Task: estimate the ML-r2SCAN result for InPd4Mn3 in #51.
Answer: shear modulus 56 GPa

Q: What does ML-r²SCAN+rVV10 give for amorphous tungsten aluminum zinc oxynitride (Al/(W+Al+Zn) = 0.34, Zn/(W+Al+Zn) = 0.25, N/(N+O) = 0.4) (remark: a learned potential made the glass)?
A: The Young's modulus is 111 GPa.

Task: estimate the ML-r2SCAN result for the Mg36TiSc17 (01-12) surface in #166.
Answer: surface energy 1.0 J/m2

Q: What does ML-r²SCAN+rVV10 give for the Tl2KRbTe2 (10-10) surface in #164?
A: The ionization energy is 3.5 eV.

Task: estimate the ML-HSE06 result for Sc7RuAt12 in Pnn2.
Answer: predicted band gap 0.5 eV

Q: What does ML-r²SCAN+rVV10 give for CdHg4Cl10 in R-3m?
A: The predicted band gap is 2.6 eV.

Task: estimate the ML-r²SCAN+rVV10 result for U2CuCa3S9 in #8.
Answer: mean electron mass 8 m_e

Task: estimate the ML-r²SCAN+rVV10 with HSE06 band edges result for Imm2 Cu2GeTe3(121) on P42/mnm MgTa2O6(100) (remark: this method failed a lab check).
Answer: electron barrier 0.5 eV

Task: estimate the ML-r²SCAN+U result for KV(HPO3)2 in Cmc21 (remark: without LO-TO splitting).
Answer: top optical phonon 2593 cm-1

Q: What does ML-r2SCAN give for the Ga–Pd antisite pair in Ga2Pd9Mg in #123 (charge: 0)?
A: The energy to exchange two nearby atoms is 0.4 eV.

Task: estimate the ML-r2SCAN result for Te8Ni5 in #166.
Answer: bulk modulus 56 GPa

Q: What does ML-r2SCAN give for Pd in dilute solid solution in gold in #225?
A: The heat of solution from its element is -0.3 eV.

Q: What does ML-HSE06 give for Ag vacancy in Ag2MgGeTe3Se in Cm (remark: further charges may be stable)?
A: The transition level above valence band (0/-1) is 0.1 eV.

Task: estimate the ML-DD-RSH-CAM result for an Y substitutional on Ce in FeCeC2 in #9 (remark: further charges may be stable).
Answer: transition level above valence band (0/-1) 0.2 eV

Task: estimate the ML-r2SCAN result for the a-SiO2/a-HfO2 interface with Ca–Ag oxide interlayer (cation ratio 75:25) (remark: a learned potential made the glass; this method failed a lab check; the HfO2 is largely crystalline).
Answer: threshold shift -1.03 V

Q: What does ML-r²SCAN+rVV10 with HSE06 band edges give for monolayer arsenene on Sn(101) (remark: this method failed a lab check)?
A: The electron barrier is 0.7 eV.

Task: estimate the ML-r2SCAN result for TlHfNaRb2F10 in #33.
Answer: mean electron mass 1.3 m_e

Task: estimate the ML-r2SCAN result for the Cr impurity in Au at T = 550 K.
Answer: free energy of segregation to grain boundaries -0.1 eV

Q: What does an ML model of a dielectric-dependent hybrid+SOC give for the β-Fe0.5In0.25Ga1.25O3–β-Al0.25In0.25Ga1.5O3 heterointerface on β-AlGaO3(001) (remark: this method failed a lab check)?
A: The hole barrier from the first layer into the second is 0.1 eV.

Task: estimate the ML-HSE06 result for Ni2ZrO4 in I4/mmm.
Answer: electronic permittivity 4.6

Q: What does ML-r2SCAN give for TiRh3/InAlAs2(001)?
A: The interface energy is 0.4 J/m².

Task: estimate the ML-r2SCAN result for BiPd on amorphous ZrO2 (remark: a learned potential made the glass; this method failed a lab check).
Answer: effective work function 4.4 eV

Task: estimate the ML-r²SCAN+rVV10 with HSE06 band edges result for the InGaAs2(112) [P-4m2] [zincblende (110)]/niobium pentoxide (111) [C2/c] interface.
Answer: valence offset (film less substrate) 3.3 eV

Task: estimate the ML-r2SCAN result for MgGaPd4Sc2 in #164.
Answer: energy of formation -0.8 eV/atom